A fitted model's guesses (not calculations)

crystal & space group & theory & remark & top optical phonon [cm⁻¹] \\
\hline
Sr6Ce4HfZrAs12 & P-3, No. 147 & ML-r2SCAN+rVV10 & without LO-TO splitting & 221 \\
LaCuO2 & R-3m & ML-r2SCAN meta-GGA & without LO-TO splitting & 669 \\
ScRhSi & Pnma, No. 62 & ML-r2SCAN meta-GGA & without LO-TO splitting & 391 \\
CaMg2MoN4 & Pmn21, No. 31 & ML-r2SCAN meta-GGA & without LO-TO splitting & 890 \\
AcTbSn3Mo3 & P63/mmc & ML-r2SCAN meta-GGA & without LO-TO splitting & 264 \\
SrLaMgGaO5 & Cm, No. 8 & ML-r2SCAN meta-GGA & without LO-TO splitting & 726 \\
Sr2Zn16SiIrRh2 & P21 & ML-r2SCAN meta-GGA & without LO-TO splitting & 296 \\
Ba24Sr3Al4Zn & I4/mmm, No. 139 & ML-r2SCAN meta-GGA & without LO-TO splitting & 169 \\
SnP3 & R-3m, No. 166 & ML-r2SCAN+rVV10 & without LO-TO splitting & 409 \\
KFe2Mo2O10H3 & C2/m, No. 12 & ML-r2SCAN+U & without LO-TO splitting & 3439 \\
YHfTaO6 & Pna21 & ML-HSE06 hybrid DFT & without LO-TO splitting & 851 \\
Ta3BC2 & Pmmm, No. 47 & ML-r2SCAN meta-GGA & without LO-TO splitting & 770 \\
AlGaP2 & P-4m2, No. 115 & ML-r2SCAN meta-GGA & without LO-TO splitting & 442 \\
NaY(SeO4)2 & C2, No. 5 & ML-r2SCAN meta-GGA & without LO-TO splitting & 930 \\
ZnNiSn2O6 & P-1 & ML-r2SCAN meta-GGA & without LO-TO splitting & 672 \\
Ag3V(SO4)3 & P-1, No. 2 & ML-r2SCAN meta-GGA & without LO-TO splitting & 1222 \\
La3YO6 & Cmc21, No. 36 & ML-r2SCAN+rVV10 & without LO-TO splitting & 571 \\
VCd2In4Hg3S7 & P-6m2 & ML-r2SCAN+rVV10 & without LO-TO splitting & 341 \\
LuTaO4 & P21/c, No. 14 & ML-r2SCAN meta-GGA & without LO-TO splitting & 867 \\
BaSr3CrO9 & P-1 & ML-r2SCAN meta-GGA & without LO-TO splitting & 958 \\
BaGeSiTe4 & P21/m, No. 11 & ML-r2SCAN+rVV10 & without LO-TO splitting & 375 \\
Sr3Al2Ga12RuO26 & P-1 & ML-r2SCAN meta-GGA & without LO-TO splitting & 827 \\
Sc3VO6 & Pmn21, No. 31 & ML-r2SCAN+U & without LO-TO splitting & 685 \\
Ba4(SiO3)Cl6·H2O & P21/m, No. 11 & ML-r2SCAN+rVV10 & without LO-TO splitting & 3678 \\
BaNd2CuSe5 & P4/mbm, No. 127 & ML-r2SCAN meta-GGA & without LO-TO splitting & 236 \\
Mg4TiTe4 & I-42m, No. 121 & ML-r2SCAN meta-GGA & without LO-TO splitting & 295 \\
NaScO2 & I41/amd, No. 141 & ML-r2SCAN meta-GGA & without LO-TO splitting & 513 \\
Sc6TeSe2 & P21/c, No. 14 & ML-r2SCAN meta-GGA & without LO-TO splitting & 275 \\
Ba12Hf3SiAs12P2 & P-1, No. 2 & ML-r2SCAN+rVV10 & without LO-TO splitting & 441 \\
Sn2SiO6 & C2/c, No. 15 & ML-r2SCAN meta-GGA & without LO-TO splitting & 1046 \\
CaPbF6 & R-3, No. 148 & ML-PBEsol+U & without LO-TO splitting & 540 \\
ZnCd3Hg3S2Cl10 & P-1 & ML-r2SCAN+rVV10 & without LO-TO splitting & 358 \\